Estimated by a model fitted to DFT

| Formula | Functional | Remark | Result |
|---|---|---|---|
| K(110) on C(111) (diamond structure) | ML-estimated r2SCAN+rVV10 | this method failed its lab check | work of interfacial separation per unit area 0.8 J m⁻² |
| tetragonal Pd$_4$Se(100) on a monoclinic HgCdO$_2$(11$\bar{1}$) substrate | ML-estimated r2SCAN+rVV10 | this method failed a lab check: work of separation | interface separation energy 1.5 J m⁻² |
| orthorhombic CuTe(001) on a cubic KMgF$_3$(100) substrate | ML-estimated r2SCAN+rVV10 | this method failed a lab check: work of separation | interface separation energy 0.2 J m⁻² |
| cubic ZrC(100) on a hexagonal YB$_2$(10$\bar{1}$1) substrate | ML-estimated r2SCAN+rVV10 | - | interface separation energy 2.2 J m⁻² |
| I4/mmm TiGa3(112) on Pnma YAlO3(001) | ML-estimated r2SCAN+rVV10 | this method failed a lab check: work of separation | interface separation energy 1.3 J m⁻² |
| CsCl-type VTc(110) on a cubic ZrOS(110) substrate | ML-estimated r2SCAN+rVV10 | this method failed a lab check: work of separation | interface separation energy 2.3 J m⁻² |
| α-SrTa$_2$O$_6$(100) on a trigonal Si$_3$N$_4$(10$\bar{1}$0) substrate | ML-estimated r2SCAN+rVV10 | - | interface separation energy 2.5 J m⁻² |
| tetragonal FePt(001) on a hexagonal ZnO(11$\bar{2}$0) substrate | ML-estimated r2SCAN+rVV10 | this method failed a lab check: work of separation | interface separation energy 1.9 J m⁻² |
| cubic BaZrO$_3$(100) on a tetragonal Ba$_2$ZrO$_4$(001) substrate | ML-estimated r2SCAN+rVV10 | - | interface separation energy 2.7 J m⁻² |
| B2 NdCd(110) on an orthorhombic ScGe$_2$(021) substrate | ML-estimated r2SCAN+rVV10 | - | interface separation energy 2.2 J m⁻² |
| tetragonal Pr$_2$O$_2$Te(101) on a rhombohedral RbLuO$_2$(0001) substrate | ML-estimated r2SCAN+rVV10 | - | interface separation energy 0.5 J m⁻² |
| B1 NdTe(100) on a cubic ZrB$_{12}$(100) substrate | ML-estimated r2SCAN+rVV10 | - | interface separation energy 2 J m⁻² |
| C2/c Ta6S(10-1) on Cmc21 Si2N2O(100) | ML-estimated r2SCAN+rVV10 | this method failed a lab check: work of separation | interface separation energy 3.2 J m⁻² |
| rutile-type RuO$_2$(110) on a cubic LaMg$_2$(100) substrate | ML-estimated r2SCAN+rVV10 | - | interface separation energy 3.9 J m⁻² |
| Cu3Au(111) on MgF2(110) (rutile structure) | ML-estimated r2SCAN+rVV10 | this method failed a lab check: a work of adhesion's change between two substrates | work of interfacial separation per unit area 0.5 J m⁻² |
| cubic YPd$_3$(111) on a NaCl-type InTe(111) substrate | ML-estimated r2SCAN+rVV10 | - | interface separation energy 2.1 J m⁻² |